Estimates from a network trained on simulations for known or invented materials (not first-principles results).

| formula | space group | theory | static dielectric constant |
|---|---|---|---|
| orthorhombic TlFeO(CO3) | Pbcm, orthorhombic | ML-r2SCAN+U and HSE06 | 16.5 |
| Nb3VO10 | P-4 | ML-r²SCAN | 46.0 |
| rhombohedral Hf$_3$Sc$_3$Cr$_2$O$_{12}$ | R$\bar{3}$, #148 | ML-r2SCAN and HSE06 | 17.6 |
| monoclinic VSb(PO$_4$)$_2$ | P2$_1$/m, #11 | ML-r2SCAN+U and HSE06 | 10.5 |
| Sr6Mg4Ge6TeAs18 | P-1 | ML-r2SCANh | 16.6 |
| monoclinic NH$_4$B$_{11}$O$_{16}$(OH)$_2$ | C2/c, #15 | ML-r2SCAN+rVV10 and HSE06 | 4.31 |
| trigonal In$_{36}$ReTe$_{17}$Se$_{18}$ | P3m1, #156 | ML-r²SCAN | 11.7 |
| monoclinic Ba$_2$Cu$_2$ThSe$_5$ | C2/m, #12 | ML-r²SCAN | 15.0 |
| rhombohedral Mg$_3$In$_2$S$_6$ | R3, #146 | ML-r2SCAN and r2SCAN+rVV10 | 7.6 |
| orthorhombic Cu$_2$MnSiSe$_2$S$_2$ | Pmn2$_1$, #31 | ML-r²SCAN | 9.4 |
| orthorhombic BaCaMgAsSb | Cmc2$_1$, #36 | ML-r2SCAN and r2SCAN+rVV10 | 15.8 |
| triclinic C$_{12}$H$_{14}$I$_2$N$_2$ | P$\bar{1}$, #2 | ML-r²SCAN | 4.59 |
| orthorhombic Ba$_2$ZnO$_3$ | Pnma, #62 | ML-r2SCAN and r2SCAN+rVV10 | 16.7 |
| orthorhombic ScBiTe$_3$ | Pnma, #62 | ML-r2SCAN and r2SCAN+rVV10 | 27.0 |
| CdIn2GeP4 | Pmn21 | ML-r²SCAN | 12.6 |
| triclinic Hf$_3$MgBe$_2$In$_3$N$_9$ | P$\bar{1}$, #2 | ML-r²SCAN | 28.2 |